compound & theory & γ$_{int}$ [J/m2] \\
\hline
LaPd$_{3}$/InGaAs$_{2}$ (001) stack & ML-r2SCAN meta-GGA & 0.02 \\
AuAl$_{2}$/c-BN (001) stack & ML-r2SCAN meta-GGA & 2.88 \\
MnSi/H-terminated diamond (111) stack & ML-r2SCAN meta-GGA & 1.67 \\
W$_{5}$Si$_{3}$/Si (100) stack, with Al segregation & ML-r2SCAN meta-GGA & 1.41 \\